formula & symmetry & case & functional & remark & result \\
\hline
IrO2 on ZnO(0001) & - & - & ML-r²SCAN with HSE06 band edges & this method failed a lab check & electron Schottky barrier 1.21 eV \\
tetragonal TlInTe$_2$(100)/tetragonal YPO$_4$(100) interface & - & - & ML-r²SCAN+rVV10 with HSE06 band edges & - & band offset VBM(TlInTe$_2$) − VBM(YPO$_4$) 3.34 eV \\
CaLaCCuGe2N2 & Pmm2 & (111) surface & ML-RPBE & - & energy of nitrogen adsorption with the revised Perdew–Burke–Ernzerhof (RPBE) functional 0.49 eV \\
Li2La2Si3 & Cmcm & (111) surface & ML-r²SCAN & - & E$_{vac}$ − E$_F$ 2.97 eV \\
amorphous Sb63Ge11Se26 & - & - & ML-r²SCAN+rVV10 & a learned potential made the glass & mass per unit volume 5.73 g/cm³ \\
BaSr$_5$S$_6$ & C2/m & temperature: 300 K & ML-r²SCAN & - & lattice thermal conductivity without isotope scattering 6.6 W/m·K \\
Be(0001)/rutile-structured SnO$_2$(101) interface & - & - & ML-r²SCAN+rVV10 & this method failed a lab check & reversible work per unit area to separate the interface into two free surfaces 2.90 J/m² \\
Sr$_2$O(CN$_2$) & R-3m & - & ML-HSE & - & estimated energy gap 5.03 eV \\
amorphous Si27Sb12Te61 & - & - & ML-r²SCAN+D3 & a learned potential made the glass & energy of formation 0.00 eV per atom \\
Sr$_2$ZnO$_3$ & Pnma & - & ML-r²SCAN & - & static dielectric constant 13.4 \\
Ca$_3$SrMg$_2$Si$_4$O$_{14}$ & Cm & - & ML-r²SCAN & - & elastic shear modulus 56 GPa \\
Bi$_{0.5}$Y$_{0.5}$ScO$_3$/Ba$_{0.5}$Ca$_{0.5}$Zr$_{0.25}$Hf$_{0.75}$O$_3$ heterojunction, (001) orientation, at the in-plane lattice constant of LaInO$_3$ & - & - & an ML model of a dielectric-dependent hybrid with spin–orbit coupling & this method failed a lab check & band offset VBM(Y$_{0.5}$Bi$_{0.5}$ScO$_3$) − VBM(Ba$_{0.5}$Ca$_{0.5}$Zr$_{0.25}$Hf$_{0.75}$O$_3$) 1.24 eV \\